ML-r2SCAN meta-GGA predicts that orthorhombic In$_8$RhIr$_2$ (Immm) has an intraband plasma frequency of 4.17 eV.
ML-r2SCAN meta-GGA gives the (001) surface of Zn2GeN2 (Pm) a work function φ of 4.31 eV.
ML-r2SCAN meta-GGA gives tetragonal Al$_2$CuGe$_4$Te$_6$O$_4$ (I-42m) an intraband plasma frequency of 2.39 eV.
ML-HSE06 with spin-orbit coupling predicts that Ga4AsP3 (Amm2) has an estimated E$_g$ of 1.86 eV.
ML-r2SCAN meta-GGA predicts that wurtzite-stannite Cu$_2$HgSiSe$_4$ has a low-frequency dielectric constant of 14.7.
ML-r2SCAN meta-GGA gives Na2CuPS4 (I-4) an electron effective mass of 1.47 mₑ.
ML-r²SCAN+rVV10 gives the I4/mmm WSi$_2$(001)/R-3m LaSb$_5$O$_{12}$(10-14) interface (remark: this method failed a lab check) a work of separation (WoS) of 2.37 J/m^2.
ML-r2SCAN meta-GGA gives tetragonal In$_9$Pt$_5$Rh$_{10}$ (I-4m2) an intraband plasma frequency of 3.09 eV.
ML-r²SCAN+rVV10 gives orthorhombic HgZnSe$_2$ (Pna2$_1$) an estimated E$_g$ of 0.52 eV.
ML-r²SCAN+U and HSE06 predicts that SrNd2NiO5 (Immm) has a low-frequency dielectric constant of 31.6.
ML-HSE06 hybrid DFT gives La-site vanadium in monoclinic AgLaTeSe (Cc) (remark: further charges may be stable) a (0/-1) thermodynamic transition level above the valence band edge of 0.48 eV.
ML-r2SCAN meta-GGA predicts that monoclinic ThP$_2$O$_7$ (31-1) (P2$_1$) has a surface formation energy of 0.73 J/m^2.